These calculated values have been blurred a little, so none is exact.

Evaluating the binding energy (positive if they attract) (Ga_Si(-1) + vanadium_Si(0) → Ga_Si–vanadium_Si(-1)) for a Ga substitutional on Si adjacent to a vanadium substitutional on Si in 4H-SiC (P63mc) with approximate HSE gives -0.13 eV.
The transition level above valence band (+1/0) obtained with approximate PBE0 for a B–vacancy defect pair (B_Si–Vac_O) in α-quartz SiO2 (P3221) is about 4.72 eV.
The approximate r2SCAN+rVV10 result for the unrelaxed work of separation of monolayer MoSSe (S side down) contacted by Mo(110) is 1.82 J/m².
For the In0.25Ga0.75As/GaAs(001) heterostructure with an interfacial As atom replaced by C (1.56×10¹⁴ per cm²), approximate HSE gives the segregation energy (from the interior of GaAs) as about -0.1 eV.
The short answer is that the approximate r²SCAN segregation energy (from the interior of Si) for B substituting for Ge or Si at the Ge/Si(001) heterointerface (1.69×10¹⁴ per cm²) is -0.32 eV.
At the approximate HSE level, the segregation energy (from the interior of Si0.5Ge0.5) for Sb incorporated on Ge or Si sites at the boundary between the Si0.5Ge0.5 layer and the underlying Si(001) (1.69×10¹⁴ per cm²) (remark: the alloy is an ordered stand-in) is about -0.03 eV.
The table lists the approximate r²SCAN upper bound on the migration barrier (in all three dimensions) for migration of the P interstitial in hexagonal La2O3 (P-3m1, charge state -1) as 1.4 eV.
Applied to an atom of indium inserted among 2 Ti and 7 Si neighbours in a void of the amorphous Ti0.50Si0.50 contact film on Si (sample no. 25, site no. 2), approximate HSE06 + SOC gives the segregation energy from the bulk as about -1.50 eV.
The short answer is that the approximate HSE binding energy (positive if they attract) (Fermi level at the conduction band's bottom) for a Be–In defect pair (Be_Ga–In_Ga) in ZB GaAs is 0.0 eV.
System: a N–Sr defect pair (N_O–Sr_La) in hexagonal La2O3 (P-3m1); functional: approximate HSE; transition level below conduction band (-1/-2): 2.5 eV.
The predicted binding energy (positive if they attract) (between neutral defects) for Ca on Al's site next to a vacancy of Al in wurtzite AlN (P63mc) (remark: the host may rearrange around Ca_Al–v_Al(0); Ca_Al–v_Al can rearrange into a lower defect; v_Al can rearrange into a lower defect), using approximate HSE, is 1.08 eV.
Turning to a S–Ti defect pair (S_N–Ti_Al) in wurtzite AlN (P63mc), the approximate r²SCAN transition level above valence band (+2/+1) amounts to 2.24 eV.
